Machine-learning estimates, not calculations

Calculations on LaRh (001) [Cmcm]/ZrIr3 (111) [Pm-3m] with ML-estimated r²SCAN+rVV10 yield a work of separation W_sep of 3.12 J m⁻².
With ML-estimated r²SCAN+rVV10, we obtain for Cmcm VB(010) on Pm-3m VRh3(100) a work of separation W_sep of 5.89 J m⁻².
Calculations on Nb2GaC (0001) [P6_3/mmc]/YGa2 (10-11) [P6/mmm] with ML-estimated r²SCAN+rVV10 yield a work of separation W_sep of 3.5 J m⁻².
Calculations on CuAlSe2 (101) [I-42d]/HfO2 (101) [P4_2/nmc] with ML-estimated r²SCAN+rVV10 yield a work of separation W_sep of 0.9 J m⁻².
Calculations on LaZn (100) [Pm-3m]/Cu3NbSe4 (100) [P-43m] with ML-estimated r²SCAN+rVV10 (remark: this method failed a lab check: work of separation) yield a work of separation W_sep of 1.85 J m⁻².
Calculations on Sn (100)/Sr-terminated SrHfO3 (010) with ML-estimated r²SCAN+rVV10 (remark: this method failed a lab check: a work of adhesion's change between two substrates) yield a work of separation W_sep of 0.71 J m⁻².
With ML-estimated r²SCAN+rVV10, we obtain for ScPtSb (110) [F-43m]/Ag2GeO3 (011) [P2_12_12_1] a work of separation W_sep of 2.26 J m⁻².
With ML-estimated r²SCAN+rVV10, we obtain for MnIr (112) [P4/mmm]/HfMo2 (110) [Fd-3m] a work of separation W_sep of 5 J m⁻².
Calculations on P-31m Ta2N(11-2-1) on P-3m1 La2O2S(0001) with ML-estimated r²SCAN+rVV10 (remark: this method failed a lab check: work of separation) yield a work of separation W_sep of 1.55 J m⁻².
With ML-estimated r²SCAN+rVV10, we obtain for Ni2Si (001) [Pnma]/Cs2P3 (100) [Fmmm] (remark: this method failed a lab check: work of separation) a work of separation W_sep of 1.18 J m⁻².
With ML-estimated r²SCAN+rVV10, we obtain for Cu (110) [Fm-3m]/MoP2 (111) [Cmc2_1] a work of separation W_sep of 2.67 J m⁻².
Calculations on Rh2P (100) [Fm-3m]/CuS2 (110) [Pa-3] with ML-estimated r²SCAN+rVV10 yield a work of separation W_sep of 3.52 J m⁻².
Calculations on Ir(001) on Si-ended CoSi(111) (FeSi structure) with ML-estimated r²SCAN+rVV10 (remark: this method has passed no lab check, and failed one on pairs that react) yield a work of separation W_sep of 5.02 J m⁻².
Calculations on Fm-3m PaN(100) on P4/nmm HfSiS(001) with ML-estimated r²SCAN+rVV10 yield a work of separation W_sep of 2.13 J m⁻².
Calculations on ErMg (100) [Pm-3m]/Mg2Ge (110) [Fm-3m] with ML-estimated r²SCAN+rVV10 (remark: this method failed a lab check: work of separation) yield a work of separation W_sep of 1.91 J m⁻².
Calculations on Pnma Cr3C(010) on P63/mmc Ti2AlC(0001) with ML-estimated r²SCAN+rVV10 yield a work of separation W_sep of 5.45 J m⁻².